ML-HSE06 gives an Al dopant on a P site (Al_{P}) in LaSi2P6 [Cmc2_1, #36] (remark: further charges may be stable) a (0/-) level relative to the valence band maximum of 0.7 eV.